A machine-learned model estimated all of the following values to approximate the stated functional; they are not calculations or measurements. Some random noise has been added.

What does ML-estimated HSE06 give for the pairwise binding energy of the nearest-neighbour pair of P substituting for S and a single Fe interstitial in bulk 2H-WS2 (remark: all defects neutral)? 1.9 eV.
As for In(101)/LiF(001) (rock salt structure) with 14.5 atoms of O per square nanometre between film and substrate (remark: this method failed a lab check: a work of adhesion's change between two substrates), the relaxed adhesion energy (work per area to split the interface, minimized over which surface keeps the impurity) with ML-estimated r2SCAN+rVV10 comes out at about 0.4 J/m².
The ML-estimated HSE06 number for the binding energy (energy released when two neutral defects form a neutral pair) of the N-on-Si substitution and interstitial Cu in adjacent positions in the silicon lattice is about 1.4 eV.
ML-estimated r2SCAN interface segregation energy (lowest-energy interface site minus semiconductor bulk site) for the Sc_i defect at an interface site in the Mo/Si(001) stack (remark: an idealized interface): about -2.2 eV.
The ML-estimated r2SCAN+rVV10 functional places the interfacial work of separation for the Cu(001)/TiO2-ended cubic perovskite-type BaTiO3(001) junction incorporating a sheet density of 5.0e14 Mg atoms per cm² (remark: this method failed a lab check: a work of adhesion's change between two substrates) at 2.0 J/m2.
The ML-estimated HSE06 data give the association energy (energy released on pairing, with all species neutral) for the N vacancy paired with Cd at a site normally held by Si at nearest-neighbour distance in β-Si3N4 as 5.9 eV.
ML-estimated HSE06 predicts the binding energy for germanium with interstitial vanadium sitting right next to Ni at an interstitial site (remark: all defects neutral) to be about 0.9 eV.
We consider an extra Sc atom between lattice sites trapped by the Mg2V cluster in silicon, for which the ML-estimated HSE06 incremental binding energy (separate cluster and interstitial minus the combined complex, all neutral) is 2.8 eV.
For an interface holding 1.1e15 C atoms per square centimetre between Al(111) and V-ended aluminium diboride-type VB2(0001) (remark: this method has passed no lab check, and failed one on pairs that react), we find the ML-estimated r2SCAN+rVV10 work of separation (relaxed separated slabs minus the joined interface, per unit area, with the impurity on its preferred side) to be about 4.3 J/m².
Based on ML-estimated HSE06, the defect binding energy (pair and separate parts all uncharged, positive means bound) for a defect pair in zinc-blende ZnTe with the V_Zn defect next to the Se_Te substitutional defect is estimated at 0.0 eV.
According to ML-estimated r2SCAN, the energy of segregation (dopant at the optimal interface site minus dopant in the semiconductor) for P on a host lattice site where BaSi meets Si(001) (remark: an idealized interface) equals about -1.97 eV.
